ML-DFT-r2SCAN predicts that Sr₄MgRh₂ (space group R-3m, No. 166) has an Im ε_inter at ħω = 1.5 eV of 16.

ML-DFT-r2SCAN gives TaV₄Ru₃C (space group P-3m1, No. 164) an Im ε_inter at ħω = 1.5 eV of 41.

ML-DFT-r2SCAN predicts that RhCoAg6 (space group Pmm2) has an Im ε_inter at ħω = 1.5 eV of 28.

ML-DFT-r2SCAN gives Ag6Ga (space group R-3) an Im ε_inter at ħω = 1.5 eV of 10.

ML-DFT-r2SCAN predicts that HfAu₇Sn₂ (space group I4/mmm, No. 139) has an Im ε_inter at ħω = 1.5 eV of 31.

ML-DFT-r2SCAN predicts that HfIr₃Pd₃Pt₃ (space group P4/mmm, No. 123) has an Im ε_inter at ħω = 1.5 eV of 38.

ML-DFT-r2SCAN gives YRhGa₄ (space group F-43m, No. 216) an Im ε_inter at ħω = 1.5 eV of 29.

ML-DFT-r2SCAN gives MgAgAu₄ (space group C2/m, No. 12) an Im ε_inter at ħω = 1.5 eV of 9.

ML-DFT-r2SCAN gives Y₅PdGa₂ (space group I4/mcm, No. 140) an Im ε_inter at ħω = 1.5 eV of 24.

ML-DFT-r2SCAN predicts that HoAgSn (space group P63mc) has an Im ε_inter at ħω = 1.5 eV of 19.

ML-DFT-r2SCAN gives YTiZn₆ (space group P-6m2, No. 187) an Im ε_inter at ħω = 1.5 eV of 25.

ML-DFT-r2SCAN predicts that La₃Y₃In₆Pt₄ (space group P-62m, No. 189) has an Im ε_inter at ħω = 1.5 eV of 26.